crystalline ZnY/HfO2 interface
functional: ML-r²SCAN
remark: a learned potential made the glass; this method failed a lab check
effective workfunction Φ_eff: 3.4 eV

Re3Y/SiO2 interface
functional: ML-r²SCAN
remark: a learned potential made the glass; this method failed a lab check
effective workfunction Φ_eff: 3.4 eV

Bi3Pb/Al2O3 interface
functional: ML-r²SCAN
remark: a learned potential made the glass; this method failed a lab check
effective workfunction Φ_eff: 4.2 eV

Ga3Lu/ZrO2 interface
functional: ML-r²SCAN
remark: a learned potential made the glass; this method failed a lab check
effective workfunction Φ_eff: 3.7 eV

MoZr/HfSiO4 interface
functional: ML-r²SCAN
remark: a learned potential made the glass; this method failed a lab check
effective workfunction Φ_eff: 3.9 eV

Cu3Au/ZrO2 interface
functional: ML-r²SCAN
remark: a learned potential made the glass; this method failed a lab check
effective workfunction Φ_eff: 4.3 eV

crystalline NbTiC2/HfO2 interface, interfacial oxygen 4.5 nm⁻²
functional: ML-r²SCAN
remark: a learned potential made the glass; this method failed a lab check
effective workfunction Φ_eff: 3.7 eV

Pt3Lu/Al2O3 interface
functional: ML-r²SCAN
remark: a learned potential made the glass; this method failed a lab check
effective workfunction Φ_eff: 4.7 eV

crystalline ReZr/Al2O3 interface
functional: ML-r²SCAN
remark: a learned potential made the glass; this method failed a lab check
effective workfunction Φ_eff: 3.7 eV

crystalline Ti/ZrO2 interface, interfacial oxygen 7 nm⁻²
functional: ML-r²SCAN
remark: a learned potential made the glass; this method failed a lab check
effective workfunction Φ_eff: 3.6 eV

largely disordered CaMg/Al2O3 interface
functional: ML-r²SCAN
remark: a learned potential made the glass; this method failed a lab check
effective workfunction Φ_eff: 3.2 eV

RuW/HfSiO4 interface
functional: ML-r²SCAN
remark: a learned potential made the glass; this method failed a lab check
effective workfunction Φ_eff: 4.4 eV

Pd3Ag/HfO2 interface
functional: ML-r²SCAN
remark: a learned potential made the glass; this method failed a lab check
effective workfunction Φ_eff: 4.7 eV

crystalline HfW on amorphous ZrO2
functional: ML-r²SCAN
remark: a learned potential made the glass; this method failed a lab check
effective workfunction Φ_eff: 3.6 eV

largely disordered BaW on amorphous HfO2 with 2 O/nm² between them
functional: ML-r²SCAN
remark: a learned potential made the glass; this method failed a lab check
effective workfunction Φ_eff: 3.2 eV

largely disordered CaZr on amorphous HfSiO4 with 2 O/nm² between them
functional: ML-r²SCAN
remark: a learned potential made the glass; this method failed a lab check
effective workfunction Φ_eff: 3.7 eV

crystalline Hf3Sc on amorphous Al2O3
functional: ML-r²SCAN
remark: a learned potential made the glass; this method failed a lab check
effective workfunction Φ_eff: 3.5 eV

Ru3Sb on amorphous HfO2
functional: ML-r²SCAN
remark: a learned potential made the glass; this method failed a lab check
effective workfunction Φ_eff: 4.5 eV

crystalline TiW on amorphous HfSiO4 with 7 O/nm² between them
functional: ML-r²SCAN
remark: a learned potential made the glass; this method failed a lab check
effective workfunction Φ_eff: 4.5 eV

largely disordered Ca3Ir/ZrO2 interface
functional: ML-r²SCAN
remark: a learned potential made the glass; this method failed a lab check
effective workfunction Φ_eff: 3.5 eV

Lu3Ni/SiO2 interface
functional: ML-r²SCAN
remark: a learned potential made the glass; this method failed a lab check
effective workfunction Φ_eff: 3.3 eV

Pd3Sr/ZrO2 interface, interfacial oxygen 4.5 nm⁻²
functional: ML-r²SCAN
remark: a learned potential made the glass; this method failed a lab check
effective workfunction Φ_eff: 4.7 eV

largely disordered NiTa/Al2O3 interface
functional: ML-r²SCAN
remark: a learned potential made the glass; this method failed a lab check
effective workfunction Φ_eff: 4.0 eV

crystalline V3Mo/Al2O3 interface
functional: ML-r²SCAN
remark: a learned potential made the glass; this method failed a lab check
effective workfunction Φ_eff: 4.0 eV